Rough figures, taken from calculations and perturbed at random

approximate HSE06 predicts that Be replacing a Ga atom paired with Ga in place of one As atom in zinc-blende GaAs has a charge-neutral pair binding energy of 0.79 eV.